Q: What does ML-r2SCAN give for RhRuLaCl<sub>2</sub> [I-4m2, no. 119]?
A: The Fermi velocity v<sub>F</sub> (rms) is 3.13 ×10⁵ m/s.

Q: What does ML-r2SCAN give for Al<sub>3</sub>CoY<sub>3</sub> [Imm2, no. 44]?
A: The Fermi velocity v<sub>F</sub> (rms) is 2.82 ×10⁵ m/s.

Q: What does ML-r2SCAN give for Sr3Au2 [R-3]?
A: The Fermi velocity v<sub>F</sub> (rms) is 3.45 ×10⁵ m/s.

Task: estimate the ML-r2SCAN result for SnCa [Pnma, no. 62].
Answer: Fermi velocity v<sub>F</sub> (rms) 4.35 ×10⁵ m/s

Q: What does ML-r2SCAN give for Ge<sub>3</sub>Pt<sub>2</sub>Cu [C2/m, no. 12]?
A: The Fermi velocity v<sub>F</sub> (rms) is 7.15 ×10⁵ m/s.

Task: estimate the ML-r2SCAN result for Au<sub>2</sub>SrGe<sub>2</sub> [P4/nmm, no. 129].
Answer: Fermi velocity v<sub>F</sub> (rms) 7.51 ×10⁵ m/s

Q: What does ML-r2SCAN give for Ga<sub>3</sub>ZnCu<sub>4</sub>La<sub>2</sub> [P-4m2, no. 115]?
A: The Fermi velocity v<sub>F</sub> (rms) is 4.29 ×10⁵ m/s.

Q: What does ML-r2SCAN+rVV10 give for Zr3Ti3Pd2Se16 [P-3]?
A: The Fermi velocity v<sub>F</sub> (rms) is 2.31 ×10⁵ m/s.